Rough figures, taken from calculations and perturbed at random

## zinc-blende GaAs, C_As-Cu_Ga complex
approximate HSE06 hybrid DFT results
remark: C_As–Cu_Ga(0) may not be converged
ε(0/1-) − E_v: -0.22 eV

## cubic Sc2O3 [Ia-3], Al on Sc's site next to Zr on Sc's site
approximate HSE06 hybrid DFT results
ε(0/1-) − E_v: 5.43 eV

## C [Fd-3m], Ge_C-N_C complex
approximate HSE06 hybrid DFT results
ε(0/1-) − E_v: 4.19 eV

## ferroelectric orthorhombic HfO2, C_O-Mg_Hf complex
approximate HSE06 hybrid DFT results
ε(1+/1-) − E_v: 3.92 eV

## monoclinic ZrO2 [P21/c], Al on Zr's site next to Sc on Zr's site
approximate HSE06 hybrid DFT results
remark: the host may rearrange around Al_Zr–Sc_Zr(0)
ε(0/2-) − E_v: 1.64 eV

## α-quartz SiO2, As_Si-Mg_Si complex
approximate HSE06 hybrid DFT results
ε(0/1-) − E_v: 2.34 eV

## alpha-quartz GeO2 [P3121], Si_Ge-V_O complex
approximate HSE06 hybrid DFT results
remark: Si_Ge–v_O(+2) may not be converged
ε(2+/0) − E_v: 3.43 eV

## 2H-MoS2, O_S-V_S complex
approximate HSE06 hybrid DFT results
ε(0/1-) − E_v: 0.85 eV

## wurtzite GaN [P63mc], Al on Ga's site next to C on N's site
approximate HSE06 hybrid DFT results
ε(0/1-) − E_v: 0.9 eV

## wurtzite AlN [P63mc], B_Al-Zr_Al complex
approximate HSE06 hybrid DFT results
ε(2+/1+) − E_v: 0.15 eV

## 2H-WSe2, P_Se-Ta_W complex
approximate HSE06 hybrid DFT results
ε(1-/2-) − E_v: 0.55 eV

## ZnGaInO4 [P2/m], W_In-V_In complex, an ordered alloy
approximate HSE06 hybrid DFT results
ε(0/1-) − E_v: 2.94 eV

## β-Si3N4, O_N-V_N complex
approximate HSE06 hybrid DFT results
ε(0/1-) − E_v: 4.04 eV

## zinc-blende GaSb, Be_Ga-V_Ga complex
approximate HSE06 hybrid DFT results
ε(2-/3-) − E_v: 0.29 eV

## ordered Hf0.5Zr0.5O2 [Pc], Al_Hf-W_Hf complex, an ordered alloy
approximate HSE06 hybrid DFT results
ε(0/1-) − E_v: 3.53 eV

## alpha-Al2O3 [R-3c], N on O's site
approximate HSE06 hybrid DFT results
ε(2+/1+) − E_v: 0.82 eV

## 4H-SiC, S_C-F_i complex
approximate HSE06 hybrid DFT results
ε(1+/0) − E_v: 3.14 eV

## zinc-blende ZnSe, In_Zn-H_i complex
approximate HSE06 hybrid DFT results
ε(2+/0) − E_v: 1.44 eV

## A-type La2O3, Al_La-O_i complex
approximate HSE06 hybrid DFT results
remark: the host may rearrange around Al_La–O_i(+2)
ε(2+/1+) − E_v: 0.76 eV

## c-In2O3, point defect Be_In
approximate HSE06 hybrid DFT results
ε(0/1-) − E_v: 1.2 eV

## HfSiO4 [I41/amd], P on Si's site
approximate HSE06 hybrid DFT results
remark: some electrons of P_Si(-3) may be the host's own; some electrons of P_Si(-5) may be the host's own; P_Si(-5) may not be converged
ε(3-/5-) − E_v: 6.89 eV

## monoclinic Ga2O3, Ca_Ga-Zn_Ga complex
approximate HSE06 hybrid DFT results
remark: the host may rearrange around Ca_Ga–Zn_Ga(+1)
ε(1+/0) − E_v: 0.42 eV

## CuAu-I ordered InGaAs2 [P-4m2], S on As's site next to a vacancy of In, an ordered alloy
approximate HSE06 hybrid DFT results
ε(0/1-) − E_v: 0.34 eV

## h-BN [P63/mmc], B on N's site next to C on N's site
approximate HSE06 hybrid DFT results
remark: B_N–C_N(+3) may not be converged
ε(3+/1+) − E_v: -0.16 eV

## sinoite (Si2N2O), point defect P_Si
approximate HSE06 hybrid DFT results
ε(1+/1-) − E_v: 4.58 eV

## 2H-WS2 [P63/mmc], Ta on W's site next to a vacancy of W
approximate HSE06 hybrid DFT results
remark: Ta_W–v_W(-3) may not be converged
ε(2-/3-) − E_v: 1.83 eV

## wurtzite ZnO, Ag_Zn-V_O complex
approximate HSE06 hybrid DFT results
ε(1+/1-) − E_v: 2 eV

## ZrSiO4 [I41/amd], F_O-H_i complex
approximate HSE06 hybrid DFT results
ε(0/1-) − E_v: 6.39 eV

## zinc-blende GaP, Mg_Ga-O_P complex
approximate HSE06 hybrid DFT results
ε(0/1-) − E_v: 2 eV

## rhombohedral perovskite AlLaO3, Si_Al-V_La complex
approximate HSE06 hybrid DFT results
remark: the host may rearrange around Si_Al–v_La(+1); the host may rearrange around Si_Al–v_La(0)
ε(1+/0) − E_v: 0.23 eV

## zinc-blende InP, Si_In-H_i complex
approximate HSE06 hybrid DFT results
ε(2+/0) − E_v: 0.63 eV

## zinc-blende Si0.5Ge0.5 [F-43m], V_Si-F_i complex, an ordered alloy
approximate HSE06 hybrid DFT results
remark: v_Si–F_i(-1) can rearrange into a lower defect; v_Si–F_i(-2) can rearrange into a lower defect
ε(1-/2-) − E_v: 1.39 eV